Estimated by a model fitted to DFT

| Crystal | Space group | Case | Theory | Remark | Result |
|---|---|---|---|---|---|
| bixbyite In2O3 | - | N interstitial in the first coordination shell of the Zn_In substitutional defect | ML-predicted HSE06 | - | binding energy (positive if they attract) (Zn_In(-1) + N_i(+2) → Zn_In–N_i(+1)) 1.73 eV |
| α-quartz SiO2 | - | extra, interstitial H atom paired with an extra, interstitial N atom | ML-predicted HSE06 | - | complex binding energy, H_i(+1) + N_i(+1) → H_i–N_i(+2) -0.86 eV |
| 2H-WSe2 | P63/mmc | one Ti atom in place of a host W atom as a nearest neighbour of O on the Se sublattice | estimated HSE06 | - | fixed-charge binding energy (q = -1) 0.39 eV |
| TiO2 | I41/amd | Zn hopping via vacancies, anatase, on Ti's site, paired with a vacancy of Ti, charge -4 | ML-estimated r2SCAN | - | diffusion barrier 2.36 eV |
| alpha-quartz GeO2 | - | Li_Ge-N_O complex | surrogate HSE06 | shallow levels aren't counted | 0/-1 charge-state transition energy above the VBM 2.76 eV |
| 4H-SiC | - | Li on Si's site next to P on C's site | estimated HSE06 | - | binding energy (positive if they attract) (Fermi level at mid-gap) 1.71 eV |
| bulk 2H-MoS2 | - | interstitial Ni atoms with charge +1 | ML-estimated r2SCAN | - | migration barrier 0.75 eV |
| wurtzite AlN | - | Be_Al-Ni_i complex | ML-estimated HSE06 | shallow levels aren't counted | transition level above valence band (+1/0) 2.07 eV |
| θ-Al2O3 | - | single K interstitial with interstitial F as its nearest neighbour | ML-estimated HSE06 | - | fixed-charge binding energy (q = 0) 1.01 eV |
| zinc-blende AlAs | - | Li at an Al site paired with a vacant As site | ML-predicted HSE06 | - | neutral binding energy 2.7 eV |
| β-Ga2O3 | - | Be replacing a Ga atom next to Sb at a Ga site | ML-HSE06 | - | binding energy associated with Be_Ga(0) + Sb_Ga(+2) → Be_Ga–Sb_Ga(+2) 0.25 eV |
| monoclinic HfO2 | - | complex of a vacant Hf site and a single Ba atom replacing Hf at nearest-neighbour separation | estimated HSE06 | shallow levels aren't counted | -2/-4 level, VBM-referenced 2.4 eV |